Throughout this document, values are a machine-learned model's estimates of what the named functional would produce, not calculations or measurements. Some random noise has been added.

In the case of Sn(100) in contact with ZrSiO4(100) (zircon structure) across an interface containing Cl impurities at 1.1e15 cm⁻² (remark: this method failed a lab check: a work of adhesion's change between two substrates), the work of separation (relaxed, with the impurity staying on whichever surface gives the lower energy) from ML-estimated r2SCAN+rVV10 is 0.3 J/m².
The value we adopt for the ML-estimated r2SCAN segregation energy per dopant atom of an interface between Mg (hcp) and SiGe(110) containing substitutional P (remark: an idealized interface) is -1.2 eV.
In the ML-estimated HSE06 description of the nearest-neighbour configuration of interstitial Hf and an interstitial Ta atom in ZnSe (F-43m), the neutral-pair binding energy (positive when the pair is more stable than its separate neutral parts) is about 2.3 eV.
In ML-estimated HSE06, the total cluster binding energy associated with a single GaBe3V defect in Si (remark: all defects neutral) is about 5.6 eV.
With the ML-estimated r2SCAN functional, the dopant segregation energy for an interstitial S atom located at the Si(110)/GdSi (FeB type) boundary (remark: an idealized interface) works out to about -4.9 eV.
In ML-estimated HSE06, the defect-pair binding energy (all species neutral, positive for attraction) associated with the nearest-neighbour pair of the S monovacancy and La occupying one Mo site in monolayer MoS2 is 2.7 eV.
Checked the ML-estimated r2SCAN segregation energy (best interface site versus semiconductor bulk, negative values favour pile-up) for the Mg/SiGe(001) interface with a single Hf interstitial (remark: an idealized interface) and got -2.62 eV.
Modelling the nearest-neighbour configuration of one C atom in place of a host O atom and the Nb_i defect in Sc2O3 (Ia-3) with ML-estimated HSE06, one finds that the neutral binding energy (referenced to the two isolated neutral defects, positive if pairing is favoured) is 5.39 eV.
ML-estimated r2SCAN predicts the segregation energy (best interface site versus semiconductor bulk, negative values favour pile-up) for the S interstitial placed at the Ni2Ga3-on-Si(001) interface (remark: an idealized interface) to be about -1.9 eV.
The relaxed work of separation (cost per unit area of detaching the film, with the impurity on the more favourable face) that ML-estimated r2SCAN+rVV10 assigns to an overlayer of NiAl(110) on TiO2-ended cubic perovskite-type SrTiO3(001) with 6.6e14 S atoms per square centimetre at the buried interface (remark: this method failed a lab check: a work of adhesion's change between two substrates) is 0.43 J/m2.
For Ge (Fd-3m) with Cl substituting for Ge sitting right next to Cu occupying one Ge site, the ML-estimated HSE06 neutral-pair binding energy is 1.40 eV.
With ML-estimated r2SCAN, the solute segregation energy (energy with the dopant at its preferred interface site less that with it in the semiconductor) for an interface between amorphous Y2Zr2O7 and Si3Ge(001) containing the Be_Si substitutional defect (remark: an idealized interface; a learned potential made the glass) is about -0.7 eV.
If you need the segregation energy (dopant energy at the best interface site minus that inside the semiconductor) for the MoSi2 (MoSi2 type)/Ge(111) interface with Hf at an interstitial site (remark: an idealized interface), ML-estimated r2SCAN gives about -2.80 eV.
For the Hf_i defect at the boundary between Ge(001) and a film of RhSi (FeSi type) (remark: an idealized interface), the ML-estimated r2SCAN segregation energy is about -3.0 eV.
Our ML-estimated HSE06 estimate of the total binding energy (fully separated minus clustered, neutral charge states throughout) for the vacancy-centred Al2V cluster in Ge is 1.2 eV.
